Formula	Symmetry	Theory	Result
NaLi3TiS4	#14	ML-r2SCAN, quasi-harmonic to first order	direction-averaged linear expansion coefficient αL(300 K) computed with the r2SCAN functional 23.9 10⁻⁶/K
CeCuB9	#12	ML-r2SCAN, quasi-harmonic to first order	direction-averaged linear expansion coefficient αL(300 K) computed with the r2SCAN functional 5.4 10⁻⁶/K
Li4CdSb2	I212121	ML-r2SCAN+rVV10, quasi-harmonic to first order	direction-averaged linear expansion coefficient αL(300 K) computed with the r2SCAN functional 24.1 10⁻⁶/K
Nb3GaB2MoW	P4/mmm	ML-r2SCAN, quasi-harmonic to first order	direction-averaged linear expansion coefficient αL(300 K) computed with the r2SCAN functional 6.0 10⁻⁶/K
YGe2	R-3m	ML-DFT (r2SCAN)	direction-averaged coefficient of linear thermal expansion (CLTE) at 300 K 11.8 10⁻⁶/K
NaYBi	#11	ML-r2SCAN, quasi-harmonic to first order	direction-averaged linear expansion coefficient αL(300 K) computed with the r2SCAN functional 20.8 10⁻⁶/K
ZrTaCo4	F-43m	ML-r2SCAN, quasi-harmonic to first order	direction-averaged linear expansion coefficient αL(300 K) computed with the r2SCAN functional 8.6 10⁻⁶/K
BaCd2O3	#65	ML-DFT (r2SCAN)	direction-averaged coefficient of linear thermal expansion (CLTE) at 300 K 13.8 10⁻⁶/K
ordered In0.5Ga0.5	#230	ML-r2SCAN, quasi-harmonic to first order	direction-averaged linear expansion coefficient αL(300 K) computed with the r2SCAN functional 25.1 10⁻⁶/K
Mg10ScZn8Pd4	#147	ML-r2SCAN, quasi-harmonic to first order	direction-averaged linear expansion coefficient αL(300 K) computed with the r2SCAN functional 18.3 10⁻⁶/K
Ni3Sb2PtO6	C2/m	ML-DFT (r2SCAN)	direction-averaged coefficient of linear thermal expansion (CLTE) at 300 K 7.1 10⁻⁶/K
Ti18ZnP9C7	#28	ML-r2SCAN, quasi-harmonic to first order	direction-averaged linear expansion coefficient αL(300 K) computed with the r2SCAN functional 7.7 10⁻⁶/K
SrRhPtSi	Cmcm	ML-DFT (r2SCAN)	direction-averaged coefficient of linear thermal expansion (CLTE) at 300 K 10.2 10⁻⁶/K
BaIr2P4	#70	ML-DFT (r2SCAN)	direction-averaged coefficient of linear thermal expansion (CLTE) at 300 K 7.4 10⁻⁶/K
CuYTe2	P3m1	ML-r2SCAN+rVV10, quasi-harmonic to first order	direction-averaged linear expansion coefficient αL(300 K) computed with the r2SCAN functional 11.4 10⁻⁶/K
ordered Al0.75Ga2.25Ni2Sn0.75Ge0.25	#59	ML-DFT (r2SCAN)	direction-averaged coefficient of linear thermal expansion (CLTE) at 300 K 13.5 10⁻⁶/K